{"compound": "Co4TaHf", "space_group": "F-43m, cubic", "method": "ML-r2SCAN, quasi-harmonic to first order", "direction-averaged linear expansion coefficient α_L(300 K) computed with the r2SCAN functional [×10⁻⁶ K⁻¹]": 8}
{"compound": "TcMoO5", "space_group": "C2, monoclinic", "method": "ML-hybrid DFT (HSE06)", "high-frequency dielectric constant": 7.7}
{"compound": "Be2PoSe", "space_group": "I-42d", "system": "interstitial Be", "method": "ML-DD-RSH-CAM", "remark": "further charges may be stable", "(0/-1) thermodynamic transition level above the valence band edge [eV]": 2.3}
{"compound": "HgSr2O2I2", "space_group": "C2/m, monoclinic", "method": "ML-hybrid DFT (HSE06)", "predicted band gap [eV]": 4.1}
{"compound": "Ru3Pd on top of a-ZrO2", "method": "ML-DFT (r2SCAN)", "remark": "a learned potential made the glass", "ideal work of separation with unrelaxed surfaces [J/m2]": 1.7}
{"compound": "a-SiO2-Al2O3-B2O3-P2O5 (molar ratio 65.8:15.4:13.4:5.4)", "method": "ML-DFT (r2SCAN)", "remark": "a learned potential made the glass", "ε(0)": 4.2}
{"compound": "CuLa3SiS7", "space_group": "P63, hexagonal", "system": "(10-10) slab, from the bulk band edges", "method": "ML-hybrid DFT (HSE06)", "ionization potential [eV]": 6.0}
{"compound": "Pb2As2O7", "space_group": "C2", "method": "ML-DFT (r2SCAN)", "conduction-band effective mass [mₑ]": 0.8}